According to ML-r2SCAN+rVV10, ordered W₀.₅Mo₀.₅SeO (P3m1) has an elastic constant (C44) of 16 GPa.

According to ML-DFT (r2SCAN), Sr₄Mn₄V₃Co (P6̄m2) has an elastic constant (C44) of 16 GPa.

According to ML-DFT (r2SCAN), GdAl23GeSi5O48 (P1) has an elastic constant (C44) of 114 GPa.

According to ML-r2SCAN+rVV10, InCr₄Te₈ (F4̄3m) has an elastic constant (C44) of 16 GPa.

According to ML-DFT (r2SCAN), YRu4P3 (P4/mmm) has an elastic constant (C44) of 68 GPa.

At the ML-DFT (r2SCAN) level, NiMg3O4 (P4/mnc) shows an elastic constant (C44) of 143 GPa.

At the ML-r2SCAN+rVV10 level, GaB4Sb5 (Imm2) shows an elastic constant (C44) of 85 GPa.

According to ML-r2SCAN+rVV10 and r2SCAN, BaYZnSb (F4̄3m) has an elastic constant (C44) of 26 GPa.

According to ML-DFT (r2SCAN), Ca₂Co₃RhP₄ (P4̄m2) has an elastic constant (C44) of 89 GPa.

At the ML-DFT (r2SCAN) level, Sc₄Si₇ (C2/m) shows an elastic constant (C44) of 67 GPa.

At the ML-r2SCAN+rVV10 level, Mg2PoGe2O7 (C2) shows an elastic constant (C44) of 45 GPa.

At the ML-DFT (r2SCAN) level, Sr₂Hf₇O₁₆ (R3̄) shows an elastic constant (C44) of 103 GPa.